Throughout this document, values are a machine-learned model's estimates of what the named functional would produce, not calculations or measurements. Some random noise has been added.

ML-hybrid DFT (HSE06) pair binding energy for neutral pair from neutral constituents (energy released on pairing) for the (Cl(O) + Li(Al)) complex in rhombohedral perovskite AlLaO₃: about 4.8 eV.
For the F interstitial bound to the dopant-decorated vacancy Ge4V in Si-I, we find the ML-hybrid DFT (HSE06) capture energy (drop in energy on adding one neutral interstitial to the neutral cluster) to be 2.18 eV.
The ML-hybrid DFT (HSE06) binding energy (positive if they attract) (between neutral defects) for the Zr_i–O_i pair in monoclinic zirconium dioxide (P21/c, monoclinic) is 5.20 eV.
For reference, the ML-hybrid DFT (HSE06) association energy (positive = bound) for neutral pair from neutral constituents for the sodium-iron pair (Na(Al)–Fe(i)) in wurtzite aluminum nitride (P6_3mc) is 5.7 eV.
[ML-DFT (r2SCAN)] The relaxed separation energy per unit area for RuAl(110) on SrHfO3(001) (orthorhombic perovskite structure) with 10.6 S atoms per square nanometre where the two meet (remark: not checked against measurements) is 0.1 J/m2.
Property: bulk-to-interface segregation energy; system: Ge substituting for Si at the interface of Si(110) with an overlayer of Ir2Si (remark: an idealized interface); ML-DFT (r2SCAN) value: about -0.21 eV.
The predicted binding energy (positive if they attract) (between neutral defects) for As on Ge's site next to Y on Ge's site in zinc-blende SiGe (F-43m, an ordered alloy), using ML-hybrid DFT (HSE06), is 1.3 eV.
Within ML-hybrid DFT (HSE06), the incremental interstitial binding energy for the vanadium interstitial held at a monovacancy with one Sb substituted in its first shell in diamond cubic Si (Fd-3m) (remark: all defects neutral) comes to 2.05 eV.
If ML-hybrid DFT (HSE06) is used for an added W atom on top of the layer directly beside an adsorbed Zn atom in single-layer MoS2, the resulting binding energy (neutral pair relative to its separate neutral parts, positive if bound) is 1.85 eV.
Here the E_b (positive if bound) for neutral pair from neutral constituents for the Cr_Si-v_Si associate in Si (silicon) is given by ML-hybrid DFT (HSE06) as 2.48 eV.
The entry for the Ni3Sn4/Si(111) interface with interstitial N (remark: an idealized interface) records the ML-DFT (r2SCAN) segregation energy per atom (most stable interface position minus a position inside the semiconductor) as -1.88 eV.
In ML-hybrid DFT (HSE06), the binding energy Eb (neutral pair from neutral constituents, > 0 is attractive) associated with a nearest-neighbor P_Si–P_O pair in alpha-quartz silicon(IV) oxide is 4.4 eV.
What does ML-hybrid DFT (HSE06) give for the binding energy (positive if they attract) (between neutral defects) of F on O's site next to Hf on Y's site in cubic Y2O3 (Ia-3)? 0.64 eV.
[ML-DFT (r2SCAN)] The segregation energy (minimum dopant energy over interface sites minus its energy within the semiconductor) for the V2H (relaxed from COD 2300580)/Si(100) interface with B at a site normally held by Si (remark: an idealized interface) is -0.71 eV.
When the nitrogen-platinum pair (N_Ge–Pt_Si) in zinc-blende SiGe (F4̄3m, No. 216, ordered alloy structure) is treated with ML-hybrid DFT (HSE06), the binding energy (positive if they attract) (between neutral defects) is 2.09 eV.
